Within ML-r2SCAN+rVV10, Al$_{0.67}$Hf$_{0.33}$O$_{0.815}$N$_{0.567}$ glass (remark: a learned potential made the glass) is found to have a Young's modulus of 174 GPa.
51.9Li$_2$O–40.4Nb$_2$O$_5$–7.7ZnO glass (mol%) was studied in ML-r2SCAN+rVV10 (remark: a learned potential made the glass), where its Young's modulus equals 76 GPa.
Within ML-r2SCAN+rVV10, amorphous Ta72Si20Hf8 oxide (remark: a learned potential made the glass) is found to have a Young's modulus of 87 GPa.
Within ML-r2SCAN+rVV10, 42.1Nb$_2$O$_5$–30.1TeO$_2$–19.5ZnO–8.3Ta$_2$O$_5$ glass (mol%) (remark: a learned potential made the glass) is found to have a Young's modulus of 68 GPa.
As$_{16}$Sb$_{27}$Ge$_{10}$Se$_{47}$ glass was studied in ML-r2SCAN+rVV10 (remark: a learned potential made the glass), where its Young's modulus equals 20.8 GPa.
70SiO$_2$–17ZrO$_2$–13TiO$_2$ glass (mol%) was studied in ML-r2SCAN+rVV10 (remark: a learned potential made the glass), where its Young's modulus equals 67 GPa.
H$_{41}$N$_{24}$Nb$_{35}$ glass (2.188 g/cm3) was studied in ML-r2SCAN+rVV10 (remark: a learned potential made the glass), where its Young's modulus equals 158 GPa.
amorphous Ge31Si25Ga24Zn20 oxide was studied in ML-r2SCAN+rVV10 (remark: a learned potential made the glass), where its Young's modulus equals 70 GPa.
In$_{37}$Ge$_{11}$Si$_6$Te$_{46}$ glass was studied in ML-r2SCAN+rVV10 (remark: a learned potential made the glass), where its Young's modulus equals 30.5 GPa.
Within ML-r²SCAN, Co$_{54}$Fe$_{25}$B$_{21}$ glass (remark: a learned potential made the glass; the modulus is about 15% above a fully relaxed glass's) is found to have a Young's modulus of 181 GPa.
Co$_{71}$Ni$_{21}$Cr$_8$ glass was studied in ML-r²SCAN (remark: a learned potential made the glass; the modulus is about 15% above a fully relaxed glass's), where its Young's modulus equals 153 GPa.
Within ML-r2SCAN+rVV10, B$_{66}$H$_{19}$C$_7$N$_8$ glass (2.484 g/cm3) (remark: a learned potential made the glass) is found to have a Young's modulus of 378 GPa.
Ge$_{32}$In$_{17}$Se$_{51}$ glass was studied in ML-r2SCAN+rVV10 (remark: a learned potential made the glass), where its Young's modulus equals 33.0 GPa.
amorphous Ge11Te34S55 was studied in ML-r2SCAN+rVV10 (remark: a learned potential made the glass), where its Young's modulus equals 16.0 GPa.
Within ML-r2SCAN+rVV10, 64.9SiO$_2$–18.1HfO$_2$–6.4Nb$_2$O$_5$–10.6WO$_3$ glass (mol%) (remark: a learned potential made the glass) is found to have a Young's modulus of 61 GPa.
Al$_{65}$N$_{35}$ glass (2.386 g/cm3) was studied in ML-r2SCAN+rVV10 (remark: a learned potential made the glass), where its Young's modulus equals 186 GPa.
Within ML-r2SCAN+rVV10, 69.3ZnO–24.2In$_2$O$_3$–6.5Al$_2$O$_3$ glass (mol%) (remark: a learned potential made the glass) is found to have a Young's modulus of 101 GPa.
amorphous Zn75As25 oxide was studied in ML-r2SCAN+rVV10 (remark: a learned potential made the glass), where its Young's modulus equals 80 GPa.
Si$_{44}$C$_{39}$H$_{12}$O$_5$ glass (2.075 g/cm3) was studied in ML-r2SCAN+rVV10 (remark: a learned potential made the glass), where its Young's modulus equals 127 GPa.
67.5SiO$_2$–18.3Y$_2$O$_3$–14.2TiO$_2$ glass (mol%) was studied in ML-r2SCAN+rVV10 (remark: a learned potential made the glass), where its Young's modulus equals 85 GPa.
Within ML-r2SCAN+rVV10, 49.3Y$_2$O$_3$–50.7GeO$_2$ glass (mol%) (remark: a learned potential made the glass) is found to have a Young's modulus of 103 GPa.
Within ML-r2SCAN+rVV10, 76Al$_2$O$_3$–24Li$_2$O glass (mol%) (remark: a learned potential made the glass) is found to have a Young's modulus of 131 GPa.
amorphous HfZrSiOxNy (Hf:Zr:Si = 73:15:12, O:N = 74:26) was studied in ML-r2SCAN+rVV10 (remark: a learned potential made the glass), where its Young's modulus equals 151 GPa.
Within ML-r2SCAN+rVV10, Ge$_{55}$Si$_{12}$Te$_{33}$ glass (remark: a learned potential made the glass) is found to have a Young's modulus of 46.2 GPa.
Fe$_{56}$Co$_{24}$Nb$_8$B$_{12}$ glass was studied in ML-r²SCAN (remark: a learned potential made the glass; the modulus is about 15% above a fully relaxed glass's), where its Young's modulus equals 159 GPa.
Within ML-r2SCAN+rVV10, 44.9Al$_2$O$_3$–43.5MgO–11.6TiO$_2$ glass (mol%) (remark: a learned potential made the glass) is found to have a Young's modulus of 137 GPa.
Within ML-r2SCAN+rVV10, amorphous Ge29Ga14Se57 (remark: a learned potential made the glass) is found to have a Young's modulus of 28.1 GPa.
Within ML-r2SCAN+rVV10, Ge$_{39}$Sb$_6$In$_4$Se$_{51}$ glass (remark: a learned potential made the glass) is found to have a Young's modulus of 29.1 GPa.
Within ML-r2SCAN+rVV10, amorphous Bi59Ta41 oxide (remark: a learned potential made the glass) is found to have a Young's modulus of 62 GPa.
Within ML-r2SCAN+rVV10, 95Ta$_2$O$_5$–5Sc$_2$O$_3$ glass (mol%) (remark: a learned potential made the glass) is found to have a Young's modulus of 92 GPa.
Within ML-r2SCAN+rVV10, As$_{48}$Zn$_5$Se$_{27}$Te$_{20}$ glass (remark: a learned potential made the glass) is found to have a Young's modulus of 19.8 GPa.
Within ML-r2SCAN+rVV10, 48.1Nb$_2$O$_5$–45GeO$_2$–7Ga$_2$O$_3$ glass (mol%) (remark: a learned potential made the glass) is found to have a Young's modulus of 61 GPa.